A fitted model's guesses (not calculations)

With ML-r²SCAN+rVV10, we obtain for GeTeSe (Cc) a bulk modulus of 18.5 GPa.
Calculations on Cu3 Na1 S2 (C2/m) with ML-r²SCAN+rVV10 yield a bulk modulus of 63 GPa.
With ML-r2SCAN, we obtain for Be1 Cd1 Ge1 Se4 Zn4 (P-1) a bulk modulus of 61 GPa.
With ML-r2SCAN, we obtain for Mg5Al2Zn2CuPd (P21) a bulk modulus of 71 GPa.
Calculations on Ba1 Cu2 F2 (I4_1/amd) with ML-r²SCAN+U+rVV10 yield a bulk modulus of 56 GPa.
With ML-r²SCAN+rVV10, we obtain for Li1 Mo1 S8 Se4 Si10 (Cm) a bulk modulus of 29.7 GPa.
Calculations on Ti3Mn2Ni2Sn2As2 (C2) with ML-r²SCAN+rVV10 yield a bulk modulus of 120 GPa.
Calculations on Ca1 Cu2 Ti2 (P4/nmm) with ML-r2SCAN yield a bulk modulus of 76 GPa.
Calculations on Cs1 F4 O2 Re1 (P2_1/c) with ML-r2SCAN yield a bulk modulus of 16.5 GPa.
With ML-r2SCAN, we obtain for Hf1 Ir1 Mn1 (Cmcm) a bulk modulus of 175 GPa.
Calculations on C3 Sc1 Ta1 Ti1 Zr1 (I4mm) with ML-r2SCAN yield a bulk modulus of 197 GPa.
Calculations on Ag11 Mg4 Si1 (Cmcm) with ML-r2SCAN yield a bulk modulus of 88 GPa.